## Pm-3m ScRh3(111) on Cmce Ba5Sb4(201)
ML-r2SCAN+rVV10 with HSE06 band edges results
remark: this method failed a lab check
p-type SBH: 0.48 eV